Properties predicted by machine learning for known or invented materials.

ML-HSE06+SOC predicts that the In$_{0.25}$Al$_{0.125}$Ga$_{0.625}$As–GaAs heterointerface on Al$_{0.1875}$Ga$_{0.8125}$P(001) (remark: this method failed a lab check) has a hole barrier from the first layer into the second of 0.04 eV.
ML-DFT-r2SCAN predicts that GaOF [P4$_{2}$/m, tetragonal] has an electronic permittivity by r2SCAN of 2.91.
ML-DFT-r2SCAN predicts that v$_{\mathrm{Pb}}^{0}$ in HfPbO$_{3}$ [I4/m, tetragonal] (Pb-rich regime) has a formation energy of 4.83 eV.
ML-r2SCAN+rVV10 gives Sr$_{2}$(C$_{2}$O$_{4}$)$_{2}$·7H$_{2}$O [C2/c, monoclinic] an estimated band gap of 4.12 eV.